These calculated values have been blurred a little, so none is exact

monoclinic HfO2 (P2_1/c, monoclinic), Mg-Li pair (Mg_Hf–Li_i) by approximate HSE06 -> binding energy (Fermi energy at mid-gap, isolated defects minus complex) 1.06 eV